Task: estimate the ML-r2SCAN with hybrid band edges result for an a-Hf2Nb2O9 gate dielectric on ML MoTe2 (remark: a learned potential made the glass; this method failed a lab check).
Answer: band offset CBM(Hf2Nb2O9) − CBM(MoTe2) 0.38 eV